Approximate values from a learned model for possibly hypothetical materials (not first-principles results):

Task: estimate the ML-r2SCAN+rVV10 with HSE06 band edges result for P42/mnm GeO2(100) on Fm-3m Tl2PtCl6(111).
Answer: valence band offset (film relative to the substrate) -2.11 eV

Task: estimate the ML-r²SCAN result for Hf2PdGa(010) surface (Amm2, orthorhombic).
Answer: surface formation energy 1.85 J/m^2

Q: What does ML-r²SCAN give for crystalline Ca3MoN4 on top of a-ZrO2 (remark: a learned potential made the glass; this method failed a lab check)?
A: The effective work function (EWF) is 3.68 eV.

Task: estimate the ML-r2SCAN+rVV10 result for RbSb2Se4 (P-1, triclinic).
Answer: predicted bandgap 1.17 eV

Task: estimate the ML-HSE result for RaYCuSe3 (P-1, triclinic).
Answer: ion-clamped dielectric constant 6.21

Q: What does ML-r2SCAN with HSE06 band edges give for Eu substituting for Ga (Eu_Ga) in CaGaO(BO3) (Ccc2, orthorhombic) (remark: further charges may be stable)?
A: The (+/0) defect level above the top of the valence band is 1.63 eV.

Q: What does ML-r2SCAN with HSE06 band edges give for vanadium substituting for W in barium calcium tungstate (I4/m, tetragonal) (defect formation energy minimized over growth conditions) (remark: further charges may be stable)?
A: The defect formation energy at mid-gap is 0.81 eV.

Q: What does ML-r2SCAN+rVV10 give for the (111) surface of CsTaN2 (Fd-3m)?
A: The VBM depth below vacuum is 2.66 eV.

Q: What does ML-r2SCAN, quasi-harmonic to first order give for Be2PtO3 (P4_2/mmc, tetragonal)?
A: The direction-averaged linear expansion coefficient αL(300 K) computed with the r2SCAN functional is 4.2 ppm/K.

Task: estimate the ML-r2SCAN+U and HSE06 result for Tl2Ga2SnO8 (P-62m, hexagonal).
Answer: static dielectric constant ε0 12.8

Q: What does ML-HSE give for KScW2S8 (C2/m, monoclinic)?
A: The E_f is -1.00 eV per atom.

Task: estimate the ML-r²SCAN result for CSN (P4_1, tetragonal).
Answer: direction-averaged phonon thermal conductivity of the isotopically pure crystal at room temperature from the Boltzmann transport equation with r2SCAN 2.04 W m⁻¹ K⁻¹

Q: What does ML-r2SCAN+rVV10 give for Rb2NaScCl6 (Fm-3m, cubic)?
A: The CBM effective mass is 4.3 m₀.

Q: What does ML-r2SCAN+rVV10 give for amorphous Mg76Si24 oxide (remark: a learned potential made the glass)?
A: The E is 116 GPa.

Task: estimate the ML-r2SCAN+rVV10 with HSE06 band edges result for C2/m Al2O3(100) on a P-4m2 Ga2AsP(001) [zincblende (100)] substrate.
Answer: valence band offset (film relative to the substrate) -3.70 eV

Task: estimate the ML-r2SCAN+rVV10 with HSE06 band edges result for the Ti(0001)–monolayer PtS2 interface (remark: this method failed a lab check).
Answer: Schottky barrier height for electrons 1.95 eV

Q: What does ML-r²SCAN give for Mg2Y2TeSe3 (R-3m, rhombohedral)?
A: The bulk elastic modulus is 65 GPa.

Q: What does ML-r2SCAN+rVV10 give for amorphous In63La37 oxynitride with 60% N (remark: a learned potential made the glass)?
A: The energy of formation is -1.38 eV per atom.

Q: What does ML-r²SCAN give for P3Ge (Pmmm)?
A: The E_f is 0.05 eV per atom.

Task: estimate the ML-r²SCAN result for yttrium sulfate(11-20) surface (R-3c, rhombohedral) (from the bulk band edges).
Answer: VBM depth below vacuum 8.44 eV

Q: What does ML-r²SCAN give for a neutral Al vacancy (V_Al) in RuAl5 (P6_322, hexagonal) (Al-rich conditions)?
A: The ΔEf is 1.38 eV.

Task: estimate the ML-r²SCAN result for Al10Ga3Fe4Mo3(010) surface (Cm, monoclinic).
Answer: surface formation energy 1.67 J/m^2

Q: What does ML-DD-RSH-CAM give for a Cl vacancy (V_Cl) in K3OCl (Pm-3m, cubic) (remark: further charges may be stable)?
A: The (0/-) defect level above the top of the valence band is 3.82 eV.

Task: estimate the ML-r2SCAN+rVV10 result for BiB2Se6 (P2/c, monoclinic).
Answer: predicted bandgap 0.66 eV